{"formula": "Cmcm LaRh(010) on R-3c InF3(01-12)", "xc": "ML-r2SCAN+rVV10", "remark": "this method failed a lab check", "work of interfacial separation [J/m2]": 2.29}
{"formula": "FeSn(0001) [P6/mmm]/AlTi4N3(0001) [P6_3/mmc] interface", "xc": "ML-r2SCAN+rVV10", "remark": "this method failed a lab check", "work of interfacial separation [J/m2]": 4.60}
{"formula": "Na(110) [Im-3m]/Sb2S3(100) [Pnma] interface", "xc": "ML-r2SCAN+rVV10", "remark": "this method failed a lab check", "work of interfacial separation [J/m2]": 1.00}
{"formula": "RhTe(10-11) [P6_3/mmc]/InN(10-10) [P6_3mc] interface", "xc": "ML-r2SCAN+rVV10", "remark": "this method failed a lab check", "work of interfacial separation [J/m2]": 1.60}
{"formula": "Bi(0001) [R-3m]/ZnS(100) [F-43m] interface", "xc": "ML-r2SCAN+rVV10", "remark": "this method failed a lab check", "work of interfacial separation [J/m2]": 0.38}
{"formula": "ZnIn2Se4(100) [I-4]/KH(100) [Fm-3m] interface", "xc": "ML-r2SCAN+rVV10", "remark": "this method failed a lab check", "work of interfacial separation [J/m2]": 0.14}
{"formula": "TaC(100) [Fm-3m]/BaTiO3(210) [P4mm] interface", "xc": "ML-r2SCAN+rVV10", "remark": "this method failed a lab check", "work of interfacial separation [J/m2]": 1.44}
{"formula": "F-43m BAs(111)B on Pm-3m Mg3NF3(100)", "xc": "ML-r2SCAN+rVV10", "remark": "this method failed a lab check", "work of interfacial separation [J/m2]": 1.40}